A machine-learned model estimated all of the following values to approximate the stated functional; they are not calculations or measurements. Some random noise has been added.

The ML-HSE06 data give the defect-defect binding energy for silicon with S on a host lattice site sitting right next to the Sc_Si substitutional defect (remark: all defects neutral) as 2.7 eV.
At the ML-r2SCAN level, the solute segregation energy (energy with the dopant at its preferred interface site less that with it in the semiconductor) for a substitutional In atom at the interface that Si(001) forms with La (remark: an idealized interface) is about -2.07 eV.
[ML-HSE06] The interstitial detachment energy (cost of moving the added interstitial far from the cluster, all species neutral) for Ag at an interstitial site attached to the vacancy-dopant cluster AlV in Si (Fd-3m) is about 3.73 eV.
The neutral-pair binding energy (positive when the pair is more stable than its separate neutral parts) obtained with ML-HSE06 for Li at a site normally held by Si and Na substituting for Si side by side in silicon is about 2.98 eV.
For a single Sc interstitial at the interface between Ru (hcp) and SiGe(001) (remark: an idealized interface), the bulk-to-interface segregation energy at the ML-r2SCAN level of theory is -2.37 eV.
The short answer is that the ML-r2SCAN interface segregation energy (referenced to the dopant inside the semiconductor, negative if the best interface site attracts it) for an interface between ZrGe and SiGe(001) containing an interstitial Co atom (remark: an idealized interface) is about -2.82 eV.
Next is a layer of Al(001) on a substrate of ReB2(10-10) (rhenium diboride structure) with Zr at an areal density of 10.8 nm^-2 sandwiched between them (remark: this method has passed no lab check, and failed one on pairs that react), where ML-r2SCAN+rVV10 puts the relaxed work of separation at 3.7 J/m².
Modelling the Rh(001)-on-O-ended PdCoO2(0001) (delafossite structure) interface carrying Cl at 8.5 atoms per nm² (remark: this method has passed no lab check, and failed one on pairs that react) with ML-r2SCAN+rVV10, one finds that the work of separation (relaxed, with the impurity staying on whichever surface gives the lower energy) is 0.3 J/m2.
Property: pairing energy (isolated neutral defects minus neutral pair, positive if bound); system: the 1NN complex of H at an interstitial site with an extra Pt atom between lattice sites in wurtzite ZnO; ML-HSE06 value: 1.81 eV.
Property: pair binding energy (energy of the isolated neutral defects minus that of the neutral pair); system: Y2O3 with As occupying one O site sitting right next to the Ga_Y substitutional defect; ML-HSE06 value: 1.7 eV.
Going by ML-HSE06, the incremental interstitial binding energy for the dopant-decorated vacancy Te3V in germanium with Zr at an interstitial site attached (remark: all defects neutral) should be 1.4 eV.
The table lists the ML-HSE06 complex binding energy (sum of the two neutral formation energies minus that of the neutral pair) for the nearest-neighbour pair of substitutional F on the Ge site and a single Na atom replacing Ge in germanium as 3.5 eV.
